# Output of a DFT surrogate for materials that may not exist

When Pm-3m MgPd(110) on top of R-3m Sb2Te3(0001) is calculated with ML-r²SCAN+rVV10 (remark: this method failed a lab check), the work of separation is 0.91 J/m².

We ran ML-r²SCAN+rVV10 on Cmcm TiSi2(010) on Pm-3n Nb3Ge(100) (remark: this method failed a lab check) and found that its work of separation is 4.10 J/m².

When Fm-3m Ag(111) on R-3m Bi(0001) is calculated with ML-r²SCAN+rVV10 (remark: this method failed a lab check), the work of separation is 0.98 J/m².

When P6_3/mmc Cr2AlC(0001) on top of F-43m GaAs(100) is calculated with ML-r²SCAN+rVV10 (remark: this method failed a lab check), the work of separation is 3.36 J/m².

We ran ML-r²SCAN+rVV10 on P4/mmm CuAu(001) on top of P6_3/mmc MoS2(0001) (remark: this method failed a lab check) and found that its work of separation is 1.32 J/m².

When R-3m RbErO2(0001) on top of P4_2/m PdS(001) is calculated with ML-r²SCAN+rVV10 (remark: this method failed a lab check), the work of separation is 0.55 J/m².

We ran ML-r²SCAN+rVV10 on P6/mmm VB2(10-12) on top of I-42d AgGaS2(101), lattice match 2 (remark: this method failed a lab check) and found that its work of separation is 2.30 J/m².

When Pnma SrTa2O6(101) on top of Fm-3m AgBr(100) is calculated with ML-r²SCAN+rVV10 (remark: this method failed a lab check), the work of separation is 0.71 J/m².

We ran ML-r²SCAN+rVV10 on R-3 CaPdF6(01-12) on top of R-3m BaGeF6(01-12) (remark: this method failed a lab check) and found that its work of separation is 0.57 J/m².

We ran ML-r²SCAN+rVV10 on I4/mcm Cr5B3(112) on top of Fd-3m C(110), lattice match 2 (remark: this method failed a lab check) and found that its work of separation is 5.38 J/m².

When Cmcm FeAl6(001) on top of P-31m PbSb2O6(11-20) is calculated with ML-r²SCAN+rVV10 (remark: this method failed a lab check), the work of separation is 3.35 J/m².

When Pnma SrCaSi(100) on F-43m BN(110) is calculated with ML-r²SCAN+rVV10 (remark: this method failed a lab check), the work of separation is 0.64 J/m².

When P-6m2 ZrTe(11-20) on top of F-43m LiZnN(100) is calculated with ML-r²SCAN+rVV10 (remark: this method failed a lab check), the work of separation is 1.98 J/m².

We ran ML-r²SCAN+rVV10 on Fm-3m KCl(100) on F-43m ZnS(110) (remark: this method failed a lab check) and found that its work of separation is 0.22 J/m².

When P3121 GeO2(10-11) on P43212 ZnP2(001) is calculated with ML-r²SCAN+rVV10 (remark: this method failed a lab check), the work of separation is 1.24 J/m².

When I4/mcm Ni2B(101) on Fd-3m ZnGa2O4(110) is calculated with ML-r²SCAN+rVV10 (remark: this method failed a lab check), the work of separation is 1.88 J/m².

When P63/mmc NbSe2(0001) on P42/n Ag4SiO4(101) is calculated with ML-r²SCAN+rVV10 (remark: this method failed a lab check), the work of separation is 0.66 J/m².

We ran ML-r²SCAN+rVV10 on P4/nmm LaOF(100) on top of Fm-3m NdN(100) (remark: this method failed a lab check) and found that its work of separation is 1.02 J/m².

We ran ML-r²SCAN+rVV10 on R3m InSe(0001) on top of I4/mcm TlSe(110) (remark: this method failed a lab check) and found that its work of separation is 0.24 J/m².

We ran ML-r²SCAN+rVV10 on P4/mmm SrNb4O6(001) on top of Pnma PbBr2(001) (remark: this method failed a lab check) and found that its work of separation is 0.74 J/m².

We ran ML-r²SCAN+rVV10 on Fm-3m Al(100) on top of P2_1/c Ba2Bi2O5(10-1) (remark: this method failed a lab check) and found that its work of separation is 1.11 J/m².

We ran ML-r²SCAN+rVV10 on R-3c NaNO3(10-14) on P63/mmc WS2(0001) (remark: this method failed a lab check) and found that its work of separation is 0.23 J/m².

When I-4 Ti3Ge(100) on Fm-3m SrF2(110) is calculated with ML-r²SCAN+rVV10 (remark: this method failed a lab check), the work of separation is 1.09 J/m².

When Pnnm NiSb2(010) on top of Pmc2_1 AlGaN2(110) [wurtzite (10-10)], lattice match 2 is calculated with ML-r²SCAN+rVV10 (remark: this method failed a lab check), the work of separation is 1.16 J/m².

When P6_3/mmc Cr2AlC(0001) on top of P6_3/mmc PdTe(0001), lattice match 2 is calculated with ML-r²SCAN+rVV10 (remark: this method failed a lab check), the work of separation is 3.25 J/m².

We ran ML-r²SCAN+rVV10 on I-43d Y2C3(100) on top of R-3m Sb(0001) (remark: this method failed a lab check) and found that its work of separation is 1.17 J/m².

We ran ML-r²SCAN+rVV10 on P6_3/mmc V2AlC(0001) on top of Fm-3m Pt(110), lattice match 3 (remark: this method failed a lab check) and found that its work of separation is 6.16 J/m².

When Pm-3m YB6(111) on Cmcm ScGe2(010) is calculated with ML-r²SCAN+rVV10 (remark: this method failed a lab check), the work of separation is 1.99 J/m².

When Fm-3m Al(111) on top of Fm-3m HgPo(100) is calculated with ML-r²SCAN+rVV10 (remark: this method failed a lab check), the work of separation is 1.15 J/m².

When I41/amd TiO2(112) on P-1 CaGe2O5(10-1) is calculated with ML-r²SCAN+rVV10 (remark: this method failed a lab check), the work of separation is 1.42 J/m².

When P63/mmc ZrNi3(10-10) on P63/mmc Zn(0001), fit 2 is calculated with ML-r²SCAN+rVV10 (remark: this method failed a lab check), the work of separation is 3.20 J/m².

We ran ML-r²SCAN+rVV10 on I4/mmm TiAl3(001) on top of P4/nmm Ba2OTe(001) (remark: this method failed a lab check) and found that its work of separation is 0.73 J/m².